Surrogate-model predictions

Task: estimate the ML-HSE06 result for a H atom at an interstitial site beside Si substituting for In in bixbyite In2O3.
Answer: stabilization energy of the pair in Si_In(+1) + H_i(+1) → Si_In–H_i(+2) 0.3 eV

Q: What does ML-estimated HSE06 give for Y at a site normally held by Al immediately neighbouring an extra Be atom between lattice sites in wurtzite AlN?
A: The defect-pair binding energy for Y_Al(0) + Be_i(+2) → Y_Al–Be_i(+2) is 0.5 eV.

Task: estimate the ML-HSE06 result for a Bi_C substitution next to Ti in place of one Si atom in 4H-SiC (P63mc).
Answer: binding energy (attraction positive) for Bi_C(+2) + Ti_Si(0) → Bi_C–Ti_Si(+2) 0.82 eV

Task: estimate the ML-HSE06 result for a complex of Be replacing a Zn atom and substitutional S on the O sublattice in B4 ZnO.
Answer: binding energy when E_F lies at the conduction band's bottom 0.25 eV

Q: What does estimated HSE06 give for a complex of one Al atom in place of a host Mg atom and one Sr atom in place of a host Mg atom at nearest-neighbour separation in rock-salt MgO?
A: The energy released by the reaction Al_Mg(+1) + Sr_Mg(0) + 2 e⁻ → Al_Mg–Sr_Mg(-1) is 0.16 eV.

Task: estimate the ML-HSE06 result for hafnium substituting for gallium next to zinc replacing a gallium atom in CuAu-I ordered InGaAs2 (an ordered alloy).
Answer: energy released by the reaction Hf_Ga(+1) + Zn_Ga(-1) → Hf_Ga–Zn_Ga(0) 0.29 eV

Q: What does estimated HSE06 give for the Mn interstitial in the first coordination shell of Li at a site normally held by Al in α-Al2O3?
A: The defect-pair binding energy for Li_Al(-2) + Mn_i(+3) → Li_Al–Mn_i(+1) is 3.6 eV.

Q: What does ML-predicted HSE06 give for a N_i interstitial beside a V_Si vacancy in silicon?
A: The binding energy (positive if they attract) (v_Si(0) + N_i(+1) → v_Si–N_i(+1)) is 2.62 eV.

Q: What does estimated HSE06 give for the nearest-neighbour configuration of Sc substituting for Ca and the Ca monovacancy in CaF2 (Fm-3m)?
A: The binding energy with pair and constituents neutral is 7.11 eV.

Task: estimate the ML-HSE06 result for a nearest-neighbor pair of a La_Ga substitution and germanium at a gallium site in zinc-blende GaAs.
Answer: binding energy (Fermi level at the conduction band's bottom) 0.06 eV

Q: What does estimated HSE06 give for the 1NN complex of Be at an interstitial site with interstitial N in wurtzite GaN?
A: The binding energy associated with Be_i(+2) + N_i(-1) → Be_i–N_i(+1) is 2.66 eV.

Task: estimate the ML-estimated HSE06 result for the C_Si-N_i pair in alpha-quartz SiO2 (P3221).
Answer: complex binding energy, C_Si(0) + N_i(+1) → C_Si–N_i(+1) 1.87 eV

Task: estimate the ML-predicted HSE06 result for a complex of one Mg atom in place of a host Ce atom and an extra K atom between lattice sites at nearest-neighbour separation in fluorite CeO2.
Answer: binding energy (positive if they attract) (Mg_Ce(-2) + K_i(+1) → Mg_Ce–K_i(-1)) 1 eV

Q: What does surrogate HSE06 give for the Mo_Hf-Si_O pair in monoclinic HfO2?
A: The defect-pair binding energy for Mo_Hf(0) + Si_O(-2) → Mo_Hf–Si_O(-2) is 1.16 eV.

Task: estimate the ML-HSE06 result for the Re_Ga-V_O complex in crystalline InGaZnO4, with Ga and Zn ordered in rows.
Answer: binding energy with the Fermi level at the conduction band's bottom 0.58 eV

Task: estimate the surrogate HSE06 result for the C_Sn-C_i pair in rutile SnO2.
Answer: neutral-state association energy 3.46 eV

Q: What does ML-HSE06 give for Fe on Ga's site next to Sr on Ga's site in monoclinic Ga2O3?
A: The binding energy (attraction positive) for Fe_Ga(+1) + Sr_Ga(0) → Fe_Ga–Sr_Ga(+1) is 0.55 eV.

Task: estimate the surrogate HSE06 result for W at a site normally held by B and the N vacancy side by side in BN (F-43m).
Answer: binding energy (positive if they attract) (W_B(-1) + v_N(-1) → W_B–v_N(-2)) 5.77 eV

Q: What does ML-predicted HSE06 give for the first-neighbour pair formed by one Ni atom in an interstitial position and the C_O substitutional defect in cuprite Cu2O?
A: The binding energy of the complex formed via C_O(-1) + Ni_i(0) → C_O–Ni_i(-1) is 0.99 eV.

Task: estimate the ML-predicted HSE06 result for a complex of Ta at a site normally held by Zr and one Mg atom in place of a host Hf atom at nearest-neighbour separation in HfZrO4 (Pc) (an ordered alloy).
Answer: pair binding energy (Mg_Hf(0) + Ta_Zr(+1) → Mg_Hf–Ta_Zr(+1)) 0.28 eV

Q: What does ML-HSE06 give for an interstitial Cr atom and a single In atom replacing Ge on neighbouring sites in diamond-cubic Ge?
A: The binding energy for all-neutral constituents is 1.24 eV.

Task: estimate the surrogate HSE06 result for the Pd_Si-Sn_Ge complex in zinc-blende SiGe (an ordered alloy).
Answer: fixed-charge binding energy for Pd_Si(+1) + Sn_Ge(0) → Pd_Si–Sn_Ge(+1) 0.22 eV

Task: estimate the estimated HSE06 result for the Zn-on-Si substitution with Al occupying one Si site as its nearest neighbour in β-Si3N4.
Answer: binding energy (positive if they attract) (Fermi level at the conduction band's bottom) -1.31 eV

Q: What does ML-HSE06 give for one Y atom in place of a host B atom and substitutional S on the As site side by side in zinc-blende BAs?
A: The Fermi-level-dependent binding energy at the conduction band's bottom is 1.06 eV.

Task: estimate the ML-HSE06 result for Cu on W's site next to interstitial vanadium (V, which isn't a vacancy) in 2H-WSe2 (P63/mmc).
Answer: binding energy Eb (Cu_W (q = -2) + vanadium_i (q = +2) ⇌ (Cu_W-vanadium_i) (q = 0), energy cost of separating the pair) 2.2 eV

Q: What does ML-HSE06 give for the As_In-Cl_P complex in zinc-blende InP?
A: The binding energy at E_F = mid-gap is 0.93 eV.